Machine-learning estimates:

Calculations on amorphous hafnium lanthanum titanium oxide (Hf0.77La0.13Ti0.1O1.935) with ML-r²SCAN with HSE06's shift (remark: a learned potential made the glass; this method failed a lab check) yield a predicted Tauc gap energy E_T of 4.51 eV.
Calculations on amorphous silicon magnesium titanium oxide (Mg/(Si+Mg+Ti) = 0.28, Ti/(Si+Mg+Ti) = 0.08) with ML-r²SCAN with HSE06's shift (remark: a learned potential made the glass; this method failed a lab check) yield a predicted Tauc gap energy E_T of 4.57 eV.